Estimates, from a fitted model

Columns: ML-estimated elastic constant C11 [GPa]; ML-estimated bulk modulus B [GPa]; ML-estimated volume per atom [Å³ per atom]
TaVMo | 340 230 15.86
Au0.88Pb0.12 | 150 130 17.94
HfGe0.95Si0.05O4 | 438 250 10.35
Al0.4Co6.32Mo0.4W0.88 (Pm-3m) | 308 230 11.65
HfZr3Fe6Si7 | 322 180 13.98
Br6K2S | 22.7 16 30.6
TiNb0.85VN0.15 | 211 160 15.76